compound & space group & system & functional & remark & result \\
\hline
BaNi2Sn2O7 & I4/mmm & Ni and Sn on each other's sites, charge: 0 & ML-r²SCAN+U & - & site-exchange energy for two neighboring atoms 1.28 eV \\
monoclinic Na3YIn2S6 & C2/m, no. 12 & - & ML-r2SCAN & - & G 31.5 GPa \\
Fm-3m ScS(100) on Pnma SrZnO2(001) & - & - & ML-r²SCAN+rVV10 & this method failed a lab check & ideal work of separation (W_sep) 1.46 J/m² \\
film of Ca2Ta2O7(110) on SrSe(100) & - & - & ML-r²SCAN+rVV10 with HSE06 band edges & - & band offset VBM(Ca2Ta2O7) − VBM(SrSe) -1.15 eV \\
Ta2Mo13Au6S6 & I4/m & - & ML-r²SCAN+rVV10 & - & predicted bandgap 0.00 eV \\
Cd(0001)–Li2O(111) interface & - & - & ML-r²SCAN+rVV10 with HSE06 band edges & - & n-type SBH 4.73 eV \\
film of LiTl(110) on Ni(110), fit 2 & - & - & ML-r²SCAN+rVV10 & this method failed a lab check & ideal work of separation (W_sep) 2.57 J/m² \\
Ru(0001) on KBr(110) (rock salt structure) & - & - & ML-r²SCAN+rVV10 with HSE06 band edges & - & n-type SBH 2.08 eV \\
interface of InP with ZnTe0.75S0.25 on InAs(001) & - & - & ML-HSE06 + SOC & this method failed a lab check & band offset VBM(InP) − VBM(ZnS0.25Te0.75) -0.16 eV \\
NiSi2(111)/1L InSe & - & - & ML-r²SCAN+rVV10 with HSE06 band edges & this method failed a lab check & n-type SBH 0.48 eV \\
Ga(010)/1L MoS2 & - & - & ML-r²SCAN+rVV10 & - & work of separation without relaxation 0.53 J/m² \\
Pb(111)–B2O3(01−11) interface & - & - & ML-r²SCAN+rVV10 & this method failed a lab check & separation work 0.22 J/m² \\
HfGa5Ru2Rh4 & I-4 & - & ML-r2SCAN & - & bulk elastic modulus 204 GPa \\
BaAg2SiS4 & Immm & (001) surface & ML-r²SCAN+rVV10 & - & VBM depth below vacuum 5.06 eV \\
BaCaZnF6 & P-31c & - & ML-HSE06 & - & high-frequency relative permittivity 2.02 \\
hexagonal Rh3SnBi2 & P6/mmm, no. 191 & - & ML-r²SCAN+rVV10 & - & G 59 GPa \\
orthorhombic Pr2Co2Al & Immm, no. 71 & - & ML-r2SCAN & - & E_form -0.13 eV/atom \\
interface of LaLu0.5Al0.5O3 with NaTaO3 on NaNbO3(001) & - & - & an ML model of a dielectric-dependent hybrid + SOC & this method failed a lab check & band offset CBM(NaTaO3) − CBM(LaAl0.5Lu0.5O3) -2.67 eV \\
Ba3Ag6GePb2O12 & P-1 & - & ML-r2SCAN & - & E_form -1.33 eV/atom \\
monoclinic Ba2Pb3O8 & C2/m, no. 12 & - & ML-r2SCAN & - & valence-band hole effective mass 3.7 m₀ \\
SrIn2Sn & P4/mmm & (101) surface & ML-PBEsol & - & work function Φ 3.48 eV \\
Sr0.5Pb0.5Zr0.25Ti0.75O3/BiScO3 on KTaO3(001) & - & - & an ML model of a dielectric-dependent hybrid + SOC & this method failed a lab check & band offset CBM(BiScO3) − CBM(Sr0.5Pb0.5Zr0.25Ti0.75O3) 0.83 eV \\
Zr2NiP & P21/m & (10-1) surface & ML-r2SCAN & - & work function Φ 3.37 eV \\
ZrOs2 contact on c-BN(110) & - & - & ML-r²SCAN with HSE06 band edges & this method failed a lab check & n-type SBH 2.93 eV \\